Surrogate-model predictions

When the Ta interstitial [+2] in SnO (tetragonal) is calculated with ML-estimated r2SCAN, the migration barrier is 1.1 eV.
We ran surrogate HSE06 on Be on Zr's site next to Y on Zr's site in HfZrO4 (Pc) (an ordered alloy) (remark: shallow levels aren't counted) and found that its transition level above valence band (-1/-3) is 1.8 eV.
We ran ML-estimated HSE06 on the As-on-Si substitution and Hf substituting for Si side by side in alpha-quartz SiO2 and found that its Fermi-level-dependent binding energy at the conduction band's bottom is 0.8 eV.
We ran surrogate HSE06 on C on O's site next to N on O's site in A-type La2O3 and found that its binding energy of the pair in charge state +5 is 2.66 eV.
We ran ML-estimated HSE06 on a H atom at an interstitial site beside an extra, interstitial C atom in diamond-cubic Ge and found that its association energy for C_i(-1) + H_i(+1) → C_i–H_i(0) is 2.3 eV.
We ran ML-predicted HSE06 hybrid DFT on an O substitutional adjacent to vanadium in an interstitial position in cubic diamond (carbon) (remark: shallow levels aren't counted) and found that its transition level ε(0/-) measured from the VBM is 3.86 eV.
When an extra, interstitial O atom beside W on the Hf site in polar orthorhombic HfO2 (Pca21) is calculated with ML-HSE06 (remark: shallow levels aren't counted), the -1/-2 level below the conduction band minimum is 2.1 eV.
We ran ML-predicted HSE06 on the 1NN complex of C substituting for O with substitutional C on the O site in rutile GeO2 and found that its complex binding energy, C_O(+2) + C_O(+2) → C_O–C_O(+4) is 3.73 eV.
We ran ML-HSE06 on P on O's site next to interstitial K in bixbyite In2O3 (remark: shallow levels aren't counted) and found that its transition level above valence band (+5/+4) is 0.7 eV.
We ran ML-HSE06 on Se migration by the interstitial mechanism in CaF2 (Fm-3m) (fluorite-type, charge 0) and found that its migration energy is 0.81 eV.
When mobile interstitial P, q = +1 in bulk 2H-MoS2 is calculated with ML-predicted r2SCAN, the long-range migration barrier is 0.92 eV.
When migration of interstitial Ar in Y2O3 (Ia-3) (bixbyite, charge -2) is calculated with ML-predicted HSE06, the rate-limiting migration barrier is 1.6 eV.
When substitutional Ti on the C site adjacent to one Be atom in place of a host Si atom in 4H-SiC is calculated with ML-HSE06 (remark: shallow levels aren't counted), the E_C − ε(+2/+1) is 2.85 eV.
When beryllium at a zinc site next to phosphorus replacing an indium atom in InGaZnO4 (P2/m) (an ordered alloy) is calculated with ML-predicted HSE06, the binding energy for Be_Zn(0) + P_In(0) → Be_Zn–P_In(0) is 0.19 eV.
We ran estimated HSE06 on Sr on the Al sublattice adjacent to substitutional Ca on the Al site in wurtzite AlN and found that its binding energy of the complex formed via Ca_Al(0) + Sr_Al(0) → Ca_Al–Sr_Al(0) is 0.45 eV.
When the Mg_Zr substitutional defect as a nearest neighbour of Zn occupying one Zr site in monoclinic ZrO2 (P21/c) is calculated with ML-predicted HSE06 (remark: shallow levels aren't counted), the transition level above valence band (0/-1) is 1.15 eV.
We ran ML-estimated r2SCAN on Se_O + V_O complex in charge state +2 in α-Al2O3 and found that its migration barrier is 2.76 eV.
We ran ML-HSE06 on P on As's site next to interstitial H in zinc-blende GaAs (F-43m) (remark: shallow levels aren't counted) and found that its transition level for +1/-1 relative to the VBM is 0.93 eV.
When diffusing As interstitials in charge state +1 in HfSiO4 (I41/amd) (zircon-type) is calculated with surrogate r2SCAN, the migration barrier is 0.61 eV.
We ran ML-estimated HSE06 on the Ag_Ga-Si_Ga complex in zinc-blende GaSb (F-43m) and found that its binding energy (positive if they attract) (Fermi level at the conduction band's bottom) is 0.48 eV.
When I migration by the vacancy mechanism in ZnO (P63mc) (wurtzite, on O's site, paired with a vacancy of O, charge +3) is calculated with ML-HSE06, the migration barrier is 1.98 eV.
We ran ML-HSE06 on the nearest-neighbour pair of Lu on the Si sublattice and one La atom in place of a host Si atom in β-Si3N4 and found that its energy released by the reaction La_Si(0) + Lu_Si(-1) → La_Si–Lu_Si(-1) is 0.49 eV.
When a vanadium interstitial defect neighboring As on a lattice site in diamond cubic Si (Fd3̄m) is calculated with ML-predicted HSE06, the pair binding energy (neutral pair from neutral constituents, positive if bound) is 0.49 eV.
We ran ML-HSE06 on the nearest-neighbour pair of substitutional Ti on the Si site and the Al_Si substitutional defect in orthorhombic Si2N2O (remark: shallow levels aren't counted) and found that its +1/0 level below the conduction band minimum is 6.51 eV.
We ran ML-HSE06 on S on O's site next to interstitial Cr in beta-Ga2O3 (remark: shallow levels aren't counted) and found that its transition level above valence band (+6/+5) is 0.34 eV.
We ran ML-HSE06 on the nearest-neighbour configuration of substitutional Zr on the Ti site and an empty Ti lattice site in anatase TiO2 and found that its pair binding energy for a Fermi level at the host's own trapped hole's level is 0.48 eV.
When interstitial F next to interstitial N in zinc-blende SiGe (F-43m) (an ordered alloy) is calculated with surrogate HSE06 (remark: shallow levels aren't counted), the transition level above valence band (0/-2) is 0.98 eV.
When N at an interstitial site as a nearest neighbour of a single P atom replacing O in rhombohedral LaAlO3 is calculated with ML-estimated HSE06, the binding energy (attraction positive) for P_O(+5) + N_i(+3) → P_O–N_i(+8) is -0.1 eV.
We ran ML-predicted HSE06 on the F-on-S substitution paired with one C atom in place of a host S atom at nearest-neighbour distance in bulk 2H-WS2 and found that its binding energy (positive if they attract) (Fermi level at the conduction band's bottom) is 0.74 eV.
We ran estimated HSE06 on Al replacing a Ga atom next to Ge on the In site in CuAu-type InGaAs2 (an ordered alloy) and found that its binding energy for all-neutral constituents is -0.02 eV.
We ran estimated HSE06 on interstitial Fe next to interstitial H in cubic Sc2O3 (Ia-3) and found that its equilibrium binding energy at mid-gap is -0.18 eV.
We ran surrogate HSE06 on the Lu_W-Te_Se complex in bulk 2H-WSe2 (remark: shallow levels aren't counted) and found that its (-1/-2) level measured from the valence band maximum is 0.76 eV.